Q: What does ML-r2SCAN+rVV10 give for In$_{6}$Mg$_{3}$Si$_{2}$GeN$_{12}$ [I-42m]?
A: The m$_{h}$* is 1.47 m₀.

Q: What does ML-r2SCAN+rVV10 give for bilayer CrI3 (remark: this method failed a lab check)?
A: The work of separation is 0.212 J/m2.

Q: What does ML-r2SCAN+rVV10 with HSE06 band edges give for F on S's site in WMoS4 [P-3m1] (remark: further charges may be stable)?
A: The E(+1/0) - E$_{VBM}$ is 0.48 eV.

Q: What does ML-r2SCAN give for VZrCaLiO$_{6}$ [R3]?
A: The electronic part of the relative permittivity at the r²SCAN level is 5.22.